Compound  Symmetry  Functional  Energy separation to the next conduction band [eV]
K2VSeS2  C2/m  ML-r2SCAN+rVV10  0.4
Sr$_3$BiAlO$_6$  P2$_1$/c, No. 14  ML-r2SCAN meta-GGA  0.0